Estimates from a network trained on simulations for known or invented materials (not calculations):

With ML-r2SCAN+rVV10 and r2SCAN, we obtain for MgB$_{2}$Te$_{4}$ in I$\bar{4}$, No. 82 a largest ω$_{LO}$ among the polar modes of 573 cm⁻¹.

With ML-r2SCAN+SOC, we obtain for LaAsSeS in P6$_{3}$mc, No. 186 a r2SCAN+SOC band gap of 0.61 eV.

With ML-r2SCAN+rVV10, we obtain for CsSeSiN in Pnma, No. 62 an energy difference between the first and second conduction bands of 0.08 eV.

With ML-r2SCAN shifted to the HSE06 gap, we obtain for Hg$_{2}$SrO$_{2}$Br$_{2}$ in P4/mbm, No. 127 an index of refraction for c-polarized light (589 nm) of 2.16.

With ML-r²SCAN, we obtain for Ba$_{4}$Y$_{3}$Ga$_{3}$Ge$_{9}$Pt$_{2}$ in Pmmn, No. 59 an RMS Fermi velocity of 4.13 ×10⁵ m/s.

With ML-r²SCAN, we obtain for Sr$_{2}$OsO$_{8}$K$_{8}$ in P2$_{1}$/c, No. 14 a predicted direct-gap volume deformation potential a$_{V}$ of -0.03 eV.

Calculations on Zn$_{4}$Pd$_{2}$Ni$_{2}$Ba$_{3}$ in Immm, No. 71 with ML-r²SCAN yield a width of the hyperbolic frequency range of 0.000 eV.

Calculations on C$_{11}$H$_{9}$CuPuN$_{3}$O in P1, No. 1 with ML-r2SCAN+SOC yield a valence-band spin-splitting strength α$_{v}$ of 0.1029 eV Å.

With ML-r²SCAN, we obtain for Ru$_{2}$Ag$_{3}$AlCa$_{2}$Sr$_{3}$ in R3m, No. 160 an RMS Fermi velocity of 4.13 ×10⁵ m/s.

With ML-r²SCAN, we obtain for PdSm2Ge2 in C2/m an imaginary part of the interband dielectric function at 0.5 eV of 37.3.

With ML-r2SCAN+rVV10, we obtain for hexagonal NbAu$_{2}$(10$\bar{1}$1)/half-Heusler YPtSb(110) an interface dipole potential step ΔV of 1.10 eV.

Calculations on TiSrSi$_{2}$O$_{7}$ in Cmcm, No. 63 with ML-r²SCAN yield an E$_{g}$ (r2SCAN, no SOC) of 4.34 eV.

With ML-r²SCAN, we obtain for PtTi$_{5}$ in Cmmm, No. 65 a B/G of 2.56.

With ML-r²SCAN, we obtain for PdCu$_{2}$Cr in Pnma, No. 62 an imaginary part of the interband dielectric function at 5 eV of 6.58.

With ML-r²SCAN, we obtain for ZrZnGa2 in P4/mmm a B/G of 1.50.

Calculations on SnCu$_{2}$Sr$_{2}$ in Immm, No. 71 with ML-r²SCAN yield an interband ε$_{2}$ averaged over 800–2500 nm of 28.9.